Rough figures, taken from calculations and perturbed at random.

The electron barrier for the interface between LaIr2 and ZnS(001) (remark: this method failed its lab check), according to approximate r²SCAN with HSE06 band edges, is 1.01 eV.
The approximate r²SCAN+rVV10 prediction for the work of separation of a hexagonal La(0001)/LiPd(0001) junction is about 3.1 J/m².
Evaluating the work of separation for a Gd3BiO3(001)/SrMg2As2(0001) junction with approximate r²SCAN+rVV10 gives about 1.15 J/m².
Based on approximate HSE06, the top of the highest hop in which the guest moves for the Sc–vacancy pair moving on the Sn sublattice in rutile SnO2 (charge state -5) (remark: r2SCAN's barrier changed by -0.33 eV from the smaller supercell to the larger, so it may not be converged in the cell's size; The guest and the vacancy have formal charges of one sign, so they may repel, and be kept together only by the definition) is estimated at 2.75 eV.
Within the approximate r²SCAN approximation, the binding energy (positive if they attract) (Cl_S(+1) + W_Mo(0) → Cl_S–W_Mo(+1)) for a pair made of W incorporated on the Mo sublattice and Cl incorporated on the S sublattice (W_{Mo}–Cl_{S}) in 2H-MoS2 (P63/mmc) takes the value about 0.1 eV.
